Within ML-r²SCAN, VTc4N3 (space group P63/mmc) is found to have an energy of formation of -0.40 eV per atom. Within ML-r²SCAN, amorphous SiO2/HfO2 with an oxide layer of 50% Ba and 50% Ta (remark: a learned potential made the glass; this method failed a lab check; the HfO2 is largely crystalline) is found to have a threshold shift of -0.784 V. Within ML-r2SCAN+D3, amorphous Si23Ga6Se71 (remark: a learned potential made the glass) is found to have a predicted gap without tail states of 2.02 eV. Within ML-r²SCAN, indium in nickel at 650 K is found to have a free energy of segregation to grain boundaries of -0.73 eV.